# Neural-network predictions for known or invented materials

ML-r2SCAN meta-GGA predicts that orthorhombic La<sub>6</sub>IClO<sub>16</sub> in Imm2, #44 has a bulk modulus K of 103 GPa. ML-r²SCAN+D4 gives rhombohedral Mn<sub>3</sub>Cr<sub>3</sub>In<sub>3</sub>SnS<sub>14</sub> in R3, #146 a bulk modulus K of 78 GPa.